Surrogate-model predictions

* tantalum disilicide (11−21) (C40 type) covered by titanium nitride (001): estimated r2SCAN+rVV10 (remark: this method has passed no lab check, and failed one on pairs that react) work of separation 2.38 J m-2
* hexagonal niobium nitride (10-10)/tetragonal SrGa4(101) interface: estimated r2SCAN+rVV10 work of separation 1.32 J m-2
* cubic xenon(100)/tetragonal AlInAs2(100) [zincblende (110)] interface: estimated r2SCAN+rVV10 work of separation 0.17 J m-2
* hexagonal PtSn(10-10)/cubic rhodium(110) interface: estimated r2SCAN+rVV10 work of separation 3.25 J m-2
* cubic magnesium silicide (111)/rhombohedral nickel titanate (0001) interface: estimated r2SCAN+rVV10 work of separation 2.12 J m-2
* Fm-3m Pt(110) on P4/nmm CaHCl(001): estimated r2SCAN+rVV10 (remark: this method failed a lab check: work of separation) work of separation 0.68 J m-2
* I4/mcm Nb5Si3(110) on P-6m2 LiPd(10-10): estimated r2SCAN+rVV10 work of separation 3.5 J m-2
* Sc-terminated scandium diboride (11−21) (aluminium diboride type) covered by zinc(0001): estimated r2SCAN+rVV10 (remark: this method has passed no lab check, and failed one on pairs that react) work of separation 1.88 J m-2